Estimated by a model fitted to DFT

We ran surrogate r2SCAN+rVV10 on the chalcopyrite AgAlTe2(110)/chalcopyrite CuInTe2(110) interface and found that its W_sep is 0.88 J/m2.

We ran surrogate r2SCAN+rVV10 on the rhombohedral RbLaO2(10-14)/hexagonal WSe2(0001) interface and found that its W_sep is 0.47 J/m2.

When the cubic C(110)/rhombohedral ZnPtF6(01-12) interface is calculated with surrogate r2SCAN+rVV10, the W_sep is 0.99 J/m2.

When Tl(0001) on Sr-ended SrVO3(001) (cubic perovskite structure) is calculated with surrogate r2SCAN+rVV10 (remark: this method has passed no lab check, and failed one on pairs that react), the W_sep is 0.62 J/m2.

We ran surrogate r2SCAN+rVV10 on the hexagonal MoP(10-10)/face-centered cubic Pt(111) interface and found that its W_sep is 3.97 J/m2.

When the cubic LaRu2(110)/cubic ScAs(100) interface is calculated with surrogate r2SCAN+rVV10, the W_sep is 2.28 J/m2.

We ran surrogate r2SCAN+rVV10 on the cubic HoTe(100)/half-Heusler ThNiSn(100) interface (remark: this method failed a lab check: work of separation) and found that its W_sep is 1.42 J/m2.

When P-3m1 Ag2F(01-11) on P4/mbm Mo3B2(100) is calculated with surrogate r2SCAN+rVV10, the W_sep is 2.6 J/m2.

When the cubic Fe(100)/hexagonal SrPd5(10-10) interface is calculated with surrogate r2SCAN+rVV10, the W_sep is 3.28 J/m2.

We ran surrogate r2SCAN+rVV10 on the CsCl-type TiTc(100)/body-centered cubic V(111) interface and found that its W_sep is 6.64 J/m2.

When the cubic CaO(100)/quartz-type AlAsO4(10-12) interface is calculated with surrogate r2SCAN+rVV10, the W_sep is 1.63 J/m2.

When the hexagonal Pt2Ge(10-10)/trigonal CaMg2As2(10-11) interface is calculated with surrogate r2SCAN+rVV10 (remark: this method failed a lab check: work of separation), the W_sep is 1.72 J/m2.

We ran surrogate r2SCAN+rVV10 on the cubic YIr2(110)/body-centered cubic Li(110) interface and found that its W_sep is 2.73 J/m2.

We ran surrogate r2SCAN+rVV10 on R-3m BaTiF6(10-10) on R-3c Ga2O3(01-12) and found that its W_sep is 0.63 J/m2.

We ran surrogate r2SCAN+rVV10 on Pm-3m TiIr3(110) on R-3m RbNdSe2(10-14) (remark: this method failed a lab check: work of separation) and found that its W_sep is 1.67 J/m2.

When the cubic TaC(100)/orthorhombic Cu2GeTe3(010) interface is calculated with surrogate r2SCAN+rVV10, the W_sep is 0.86 J/m2.

We ran surrogate r2SCAN+rVV10 on the trigonal Ti2O(01-11)/trigonal CaMg2N2(10-11) interface (remark: this method failed a lab check: work of separation) and found that its W_sep is 1.3 J/m2.

We ran surrogate r2SCAN+rVV10 on P63/mmc Cd(10-11) on Fm-3m CaSe(100) (remark: this method failed a lab check: work of separation) and found that its W_sep is 0.52 J/m2.

When Im-3m Li(100) on Cmcm FeAl6(111) is calculated with surrogate r2SCAN+rVV10, the W_sep is 1.74 J/m2.

We ran surrogate r2SCAN+rVV10 on the cubic NaCl(110)/cubic Ge(110) interface and found that its W_sep is 0.58 J/m2.

When the cubic PtSn2(111)/cubic TaC(100) interface is calculated with surrogate r2SCAN+rVV10, the W_sep is 1.07 J/m2.

We ran surrogate r2SCAN+rVV10 on the γ-Sr2GeSe4(100)/monoclinic As2Se3(010) interface and found that its W_sep is 0.4 J/m2.

We ran surrogate r2SCAN+rVV10 on the cubic CoSi(100)/cubic Mo3Si(100) interface and found that its W_sep is 3.79 J/m2.

When Im-3m Li(110) on P21/c NdS2(100) is calculated with surrogate r2SCAN+rVV10 (remark: this method failed a lab check: work of separation), the W_sep is 1.3 J/m2.